Machine-learning estimates (not first-principles results)

At the ML-DFT (r2SCAN) level, Zn3(AsO4)2·4H2O (P-1) shows a hole effective mass of 8.2 m₀.
According to ML-r2SCAN+U, MgCaO₃ (Cmcm, No. 63) has a hole effective mass of 2.23 m₀.
According to ML-r2SCAN+rVV10, CaKIBr₂ (P4mm, No. 99) has a hole effective mass of 2.27 m₀.
According to ML-DFT (r2SCAN), ReSrBaN₃ (I4̄3m, No. 217) has a hole effective mass of 2.44 m₀.
According to ML-DFT (r2SCAN), Sr2ZnPtO5 (Cmc21) has a hole effective mass of 2.56 m₀.
At the ML-r2SCAN+rVV10 level, Sn₁₀H₁₃NS₄ (P1̄, No. 2) shows a hole effective mass of 1.16 m₀.
According to ML-DFT (r2SCAN), Ti₂AgNdO₆ (Pmc2₁, No. 26) has a hole effective mass of 5.7 m₀.
At the ML-r2SCAN+rVV10 level, Ru₂Tl₂YLi₂Br₃Cl₁₂ (P1, No. 1) shows a hole effective mass of 7.1 m₀.
At the ML-r2SCAN+rVV10 level, BiSb₃O₄Br₄ (Amm2, No. 38) shows a hole effective mass of 1.30 m₀.
According to ML-r2SCAN+U, V2MoO5 (P2/c) has a hole effective mass of 4.2 m₀.
At the ML-DFT (r2SCAN) level, BeCa₁₇Sr₉O₂₇ (R3m, No. 160) shows a hole effective mass of 2.61 m₀.
At the ML-DFT (r2SCAN) level, Fe₂Zn₃GeS₈ (Aem2, No. 39) shows a hole effective mass of 2.16 m₀.
According to ML-r2SCAN+rVV10, LaMgKTe₃ (Cmcm, No. 63) has a hole effective mass of 0.99 m₀.
At the ML-DFT (r2SCAN) level, AuCa₂LiN₂ (P4₂/mnm, No. 136) shows a hole effective mass of 3.21 m₀.
According to ML-DFT (r2SCAN), ZnMgLi₂F₆ (R3̄, No. 148) has a hole effective mass of 4.9 m₀.
At the ML-DFT (r2SCAN) level, Rh₃Ba₂O₈ (C2/m, No. 12) shows a hole effective mass of 4.0 m₀.
At the ML-DFT (r2SCAN) level, Sc₂Co₂O₇ (Pm, No. 6) shows a hole effective mass of 3.8 m₀.
According to ML-DFT (r2SCAN), Nb₃Bi₃Sr₂O₁₄ (P1̄, No. 2) has a hole effective mass of 4.2 m₀.
According to ML-r2SCAN+rVV10, CsH₁₅C₃N₅ (P6̄2m, No. 189) has a hole effective mass of 5.3 m₀.
According to ML-DFT (r2SCAN), Ag2GeSeS2 (Cc) has a hole effective mass of 1.12 m₀.
At the ML-r2SCAN+rVV10 level, C₁₂H₁₀Br₂O₃ (P1̄, No. 2) shows a hole effective mass of 7.7 m₀.
According to ML-DFT (r2SCAN), HgBe₇Po₆Te₂ (C2, No. 5) has a hole effective mass of 0.40 m₀.
According to ML-DFT (r2SCAN), AuTcAs₂O₈ (P1̄, No. 2) has a hole effective mass of 4.5 m₀.
At the ML-DFT (r2SCAN) level, Mg₂HfSnS₆O₂₄ (R3, No. 146) shows a hole effective mass of 26.7 m₀.